# Learned estimates of DFT results

Crystal	Space group	Theory	Remark	Result
Au2 Ir1 Ni13 Zn1	Pbam, no. 55	ML-r2SCAN+rVV10	-	density 11.9 g/cm³
Au1 La3 S7 Si1	P63, no. 173	ML-r2SCAN+rVV10	-	effective mass of electrons in the (001) plane 1.26 m0
Au1 In1 Sr1	Pnma, no. 62	ML-DFT-r2SCAN	-	ρλ 25.3 ×10⁻¹⁶ Ω m²
Be1 N2 Th1	R-3m, no. 166	ML-DFT-HSE06	-	estimated min. direct gap 2.90 eV
Ba1 Ge4 N7 Y1	P63mc, no. 186	ML-DFT-r2SCAN	-	maximum clamped-film piezoelectric constant e_31,f 0.252 C/m2
Al1 K1 O6 Ti2	C2/c, no. 15	ML-DFT-r2SCAN	-	average phonon frequency 398 cm^-1
Nb6C5 on an InP(100) substrate	-	ML-r2SCAN with HSE06 band edges	this method failed a lab check	p-SBH 1.11 eV
Ni6 Pt2 Sc5	R-3m, no. 166	ML-DFT-r2SCAN	-	bandwidth of hyperbolic dispersion 0.000 eV